These calculated values have been blurred a little, so none is exact

According to approximate HSE06, a single Mg atom replacing Ga next to a single N vacancy in wurtzite GaN (P63mc) has a binding energy (positive if they attract) (Mg_Ga(-1) + v_N(+3) → Mg_Ga–v_N(+2)) of 1.67 eV. At the approximate HSE06 level, the nearest-neighbour configuration of C occupying one Si site and one N atom in an interstitial position in 4H-SiC (remark: C_Si–N_i(0) can rearrange into a lower defect; C_Si–N_i can rearrange into a lower defect; N_i can rearrange into a lower defect) shows a neutral complex dissociation energy of 1.77 eV. At the approximate HSE06 level, the O monovacancy directly beside Lu on the Hf sublattice in monoclinic HfO2 shows a neutral binding energy of 4.23 eV. According to approximate HSE06, a single O vacancy with a vacancy left by a missing O atom as its nearest neighbour in α-Al2O3 has a binding energy (positive if they attract) (v_O(+1) + v_O(+1) → v_O–v_O(+2)) of 0.03 eV.